{"formula": "Ag₂ZnPtS₄", "sg": "P2/c", "case": "interstitial S", "xc": "ML-HSE06 hybrid DFT", "remark": "further charges may be stable", "ε(+/0) − Ev [eV]": 0.36}
{"formula": "BaCuScS3", "sg": "Cmcm", "case": "Zn on Ba's site", "xc": "ML-HSE06 hybrid DFT", "remark": "further charges may be stable", "ε(+/0) − Ev [eV]": 0.01}
{"formula": "Ni₃BeTe₄", "sg": "I4̄2m", "case": "Ni-on-Te antisite", "xc": "ML-HSE06 hybrid DFT", "remark": "further charges may be stable", "ε(+/0) − Ev [eV]": 0.22}
{"formula": "CsRbTlAlS₄", "sg": "C2/c", "case": "Rb-on-S antisite", "xc": "ML-HSE06 hybrid DFT", "remark": "further charges may be stable", "ε(+/0) − Ev [eV]": 1.92}
{"formula": "In₃GaP₄", "sg": "P4̄3m", "case": "Sn atom occupying an In lattice site", "xc": "ML-HSE06 hybrid DFT", "remark": "further charges may be stable", "ε(+/0) − Ev [eV]": 1.58}
{"formula": "elemental selenium", "sg": "P3₁21", "case": "Cu interstitial", "xc": "ML-r²SCAN+rVV10 with HSE06 band edges", "remark": "further charges may be stable", "ε(+/0) − Ev [eV]": 0.90}
{"formula": "Cs₂LaNdSe₄", "sg": "P2/m", "case": "interstitial Se", "xc": "ML-HSE06 hybrid DFT", "remark": "further charges may be stable; 4f levels left out", "ε(+/0) − Ev [eV]": 0.42}
{"formula": "YGaTe₃", "sg": "Cmc2₁", "case": "missing Y atom", "xc": "ML-HSE06 hybrid DFT", "remark": "further charges may be stable", "ε(+/0) − Ev [eV]": 0.25}
{"formula": "Al₂₁TlIn₂N₂₄", "sg": "Pmc2₁", "case": "Al-on-In antisite", "xc": "ML-DD-RSH-CAM", "remark": "further charges may be stable", "ε(+/0) − Ev [eV]": 0.54}
{"formula": "Ca₃SeS₂", "sg": "P3̄m1", "case": "Cl atom occupying a S lattice site", "xc": "ML-r²SCAN with HSE06 band edges", "remark": "further charges may be stable", "ε(+/0) − Ev [eV]": 3.06}
{"formula": "SrLaMgTaO₆", "sg": "Pc", "case": "Mn atom occupying a Mg lattice site", "xc": "ML-r²SCAN with HSE06 band edges", "remark": "further charges may be stable", "ε(+/0) − Ev [eV]": 3.01}
{"formula": "Ca6Sb2AsN", "sg": "P21/c", "case": "Sb on As's site", "xc": "ML-DD-RSH-CAM", "remark": "further charges may be stable", "ε(+/0) − Ev [eV]": 0.05}
{"formula": "gallium mononitride", "sg": "P6₃mc", "case": "Cr atom occupying a Ga lattice site", "xc": "ML-HSE06 hybrid DFT", "remark": "further charges may be stable", "ε(+/0) − Ev [eV]": 2.13}
{"formula": "GeSi₂As₃", "sg": "C2/m", "case": "Te atom occupying an As lattice site", "xc": "ML-r²SCAN+rVV10 with HSE06 band edges", "remark": "further charges may be stable", "ε(+/0) − Ev [eV]": 1.14}
{"formula": "PbTeS₃", "sg": "P4mm", "case": "Te-on-Pb antisite", "xc": "ML-DD-RSH-CAM", "remark": "further charges may be stable", "ε(+/0) − Ev [eV]": 0.72}
{"formula": "Rh2O3(II)-type gallium sesquioxide", "case": "missing O atom", "xc": "ML-r²SCAN with HSE06 band edges", "remark": "further charges may be stable", "ε(+/0) − Ev [eV]": 3.50}